Estimates, from a fitted model

For each compound: ML-estimated energy gap [eV]; ML-estimated high-frequency permittivity; ML-estimated enthalpy of formation from the elements [eV per atom]
TmAgSe2 | 1.78 7.3 -1.34
HTlO2 | 2.44 4.95 -0.85
Ge0.95S0.05 | 0.70 15.5 -0.03
Bi6Br3O7F | 2.81 5.7 -1.39
CaTi4Zn3O12 | 3.07 5.4 -2.89
KGaS2 (C2/c, monoclinic) | 3.65 4.02 -1.26
Mg2IH7O8 | 4.52 2.73 -1.35
Rb1.54Cu2.97Zr5.03O16 (I4/m, tetragonal) | 1.89 4.65 -2.71